All results below come from a machine-learned surrogate that estimates what the named method would give; none is a calculation or measurement. Some random noise has been added.

The interstitial-to-cluster binding energy obtained with ML-HSE06 for an interstitial Zr atom added to a vacancy decorated with one Bi on adjacent substitutional sites in diamond cubic Si (Fd-3m) (remark: all defects neutral) is 2.9 eV.
The interstitial trapping energy (energy before capture minus energy after, neutral charge states throughout) obtained with ML-HSE06 for α-germanium containing the S interstitial attached to a vacancy whose nearest neighbours include three Ga is about 5.5 eV.
We consider a cobalt–hydrogen defect pair (Co_{i}–H_{Ge}) in diamond-cubic Ge (Fd-3m), for which the ML-HSE06 binding energy (positive if they attract) (between neutral defects) is 2.4 eV.
If ML-HSE06 is used for diamond cubic elemental silicon containing the Nb_i defect attached to a vacancy with four C on neighbouring lattice sites, the resulting trap binding energy (last interstitial only, all species neutral, positive if trapped) is 3.7 eV.
For a pair made of a substitutional manganese dopant and interstitial vanadium in silicon-I, the pair binding energy for neutral defects (energy released on pairing) at the ML-HSE06 level of theory is 2.63 eV.
Using ML-HSE06, we find that the E_bind (> 0 is attractive) for neutral defects for the V_Ge-Mn_i associate in germanium is about 3.18 eV.
The ML-HSE06 number for the interstitial trapping energy of a vacant site bordered by four N in substitutional positions in diamond-cubic Ge with one Li atom in an interstitial position attached (remark: all defects neutral) is 2.0 eV.
The ML-HSE06 number for the complex binding energy (neutral pair from neutral constituents, isolated defects minus complex) of a Nb–F defect pair (Nb$_\text{Si}$–F$_\text{Ge}$) in zinc-blende SiGe (long-range-ordered alloy) is 2.7 eV.
The ML-HSE06 functional places the interstitial trapping energy for one Zr atom in an interstitial position added to the dopant-decorated vacancy Be3V in diamond-cubic Ge (Fd-3m) (remark: all defects neutral) at 2.4 eV.
The ML-HSE06 interstitial trapping energy (energy before capture minus energy after, neutral charge states throughout) for diamond cubic Si containing interstitial H attached to a vacancy decorated with three Bi on adjacent substitutional sites is 2.7 eV.
The E_b (energy released on pairing) for neutral pair from neutral constituents obtained with ML-HSE06 for a nearest-neighbor Zr_i–Sb_Si pair in zinc-blende SiGe (F-43m, #216, alloy in an ordered configuration) is 0.2 eV.
Note on In on Si's site next to interstitial Cu in zinc-blende SiGe (F-43m, an ordered alloy): pairing energy (> 0 is attractive) for neutral defects with ML-HSE06 is 1.49 eV.
The ML-HSE06 number for the binding energy Eb (neutral defects, energy cost of separating the pair) of Ge-site Ba neighboring Si-site B in zinc-blende SiGe (ordered alloy structure) is 1.0 eV.
